# ML estimates for real and hypothetical materials (not calculations)

We ran ML-DFT (r2SCAN) on Ti2V2ZnMo2W4 in Fm-3m, no. 225 and found that its μ_0M_s is 0.03 T. We ran ML-DFT (r2SCAN) on Hf2Co4Ge5 in Ibam and found that its E_coh is 5.0 eV per atom. We ran ML-r2SCAN shifted to the HSE06 gap on Ra2Mg7F18 in P-1, no. 2 and found that its optical birefringence at 589 nm is 0.004. We ran ML-DFT (r2SCAN) on a (100) slab of BaCuOF in P4/nmm, no. 129 and found that its estimated forbidden gap width at the crystal surface is 1.5 eV. We ran ML-DFT (r2SCAN) on a (102) slab of AgCeTe2 in C2/c, no. 15 and found that its estimated forbidden gap width at the crystal surface is 0.7 eV. When Fr2PaOBr5 in I4mm, no. 107 is calculated with ML-hybrid DFT (HSE06), the estimated smallest direct band-gap energy E_g,dir is 4.3 eV. We ran ML-DFT (r2SCAN) on LaIr2Si2 in I4/mmm, no. 139 and found that its average interband contribution to Im(ε) in the 800–2500 nm range is 21. When Sr6In2NF in Fm-3m, no. 225 is calculated with ML-r2SCAN+rVV10, the absorptive part of the interband relative permittivity at 1.5 eV is 3.0.